ML estimates for real and hypothetical materials:

formula & method & remark & Young's modulus (Y) [GPa] \\
\hline
amorphous 44SiO$_{2}$-38CaO-18ZrO$_{2}$ (mol%) & ML-r2SCAN+rVV10 & a learned potential made the glass & 79 \\
amorphous Zr66Te34 oxide & ML-r2SCAN+rVV10 & a learned potential made the glass & 87 \\
a-Si$_{26}$As$_{10}$S$_{55}$Te$_{9}$ & ML-r2SCAN+rVV10 & a learned potential made the glass & 13.0 \\
amorphous Sb21Si53Te26 & ML-r2SCAN+rVV10 & a learned potential made the glass & 43.8 \\
amorphous Al27C20H35Ir18 at 2.413 g/cm³ & ML-r2SCAN+rVV10 & a learned potential made the glass & 176 \\
a-Zr₀.₉₂Ti₀.₀₈O₁.₅₃N₀.₃₁ & ML-r2SCAN+rVV10 & a learned potential made the glass & 146 \\
a-Ti$_{62}$Ta$_{35}$N$_{3}$ & ML-r2SCAN meta-GGA & a learned potential made the glass; the modulus is about 15% above a fully relaxed glass's & 103 \\
amorphous 53.8Al$_{2}$O$_{3}$-33.8TiO$_{2}$-12.3SrO (mol%) & ML-r2SCAN+rVV10 & a learned potential made the glass & 134 \\
amorphous Si49Na30Ca15La6 oxide & ML-r2SCAN+rVV10 & a learned potential made the glass & 60 \\
amorphous 49TeO$_{2}$-44SiO$_{2}$-7GeO$_{2}$ (mol%) & ML-r2SCAN+rVV10 & a learned potential made the glass & 52.8 \\
a-As$_{6}$Te$_{71}$S$_{23}$ & ML-r2SCAN+rVV10 & a learned potential made the glass & 18.1 \\
amorphous Ge62Al38 oxide & ML-r2SCAN+rVV10 & a learned potential made the glass & 78 \\
amorphous Fe$_{45}$B$_{17}$Hf$_{13}$Ga$_{25}$ alloy & ML-r2SCAN meta-GGA & a learned potential made the glass; the modulus is about 15% above a fully relaxed glass's & 129 \\
amorphous La54Sc46 oxide & ML-r2SCAN+rVV10 & a learned potential made the glass & 98 \\
amorphous 58.9SiO$_{2}$-22.7In$_{2}$O$_{3}$-18.4TiO$_{2}$ (mol%) & ML-r2SCAN+rVV10 & a learned potential made the glass & 84 \\
amorphous Ni$_{41}$Fe$_{24}$B$_{35}$ alloy & ML-r2SCAN meta-GGA & a learned potential made the glass; the modulus is about 15% above a fully relaxed glass's & 178 \\
amorphous 39.5Ga$_{2}$O$_{3}$-15.5Bi$_{2}$O$_{3}$-26.4ZnO-18.6SnO$_{2}$ (mol%) & ML-r2SCAN+rVV10 & a learned potential made the glass & 87 \\
amorphous Zr63Ge26Sb11 oxide & ML-r2SCAN+rVV10 & a learned potential made the glass & 112 \\
a-Al$_{0.51}$Si$_{0.39}$Zr$_{0.1}$O$_{1.449}$N$_{0.198}$ & ML-r2SCAN+rVV10 & a learned potential made the glass & 125 \\
a-Si$_{0.51}$Mg$_{0.49}$O$_{1.194}$N$_{0.211}$ & ML-r2SCAN+rVV10 & a learned potential made the glass & 115 \\
a-Si$_{40}$Ge$_{17}$Se$_{43}$ & ML-r2SCAN+rVV10 & a learned potential made the glass & 40.2 \\
a-Al$_{59}$N$_{41}$ & ML-r2SCAN meta-GGA & a learned potential made the glass; the modulus is about 15% above a fully relaxed glass's & 209 \\
amorphous Al57Cu43 oxide & ML-r2SCAN+rVV10 & a learned potential made the glass & 120 \\
a-Si$_{0.92}$Al$_{0.08}$O$_{1.171}$N$_{0.526}$ & ML-r2SCAN+rVV10 & a learned potential made the glass & 124 \\
a-Sb$_{10}$As$_{2}$Se$_{88}$ & ML-r2SCAN+rVV10 & a learned potential made the glass & 13.3 \\
amorphous Al41Ba25Ca21Si13 oxide & ML-r2SCAN+rVV10 & a learned potential made the glass & 69 \\
a-B$_{37}$Y$_{33}$H$_{30}$ (ρ = 1.640 g/cm³) & ML-r2SCAN+rVV10 & a learned potential made the glass & 69 \\
amorphous Zr37Hf28Ga19Mg16 oxide & ML-r2SCAN+rVV10 & a learned potential made the glass & 134 \\
a-Ge$_{66}$C$_{18}$H$_{16}$ (ρ = 2.323 g/cm³) & ML-r2SCAN+rVV10 & a learned potential made the glass & 111 \\
amorphous 82.9ZrO$_{2}$-10.5Ga$_{2}$O$_{3}$-6.6WO$_{3}$ (mol%) & ML-r2SCAN+rVV10 & a learned potential made the glass & 126 \\
amorphous Ge28Ag42Te17Si13 & ML-r2SCAN+rVV10 & a learned potential made the glass & 48.5 \\
amorphous Zr64Al24Si12 oxide & ML-r2SCAN+rVV10 & a learned potential made the glass & 132 \\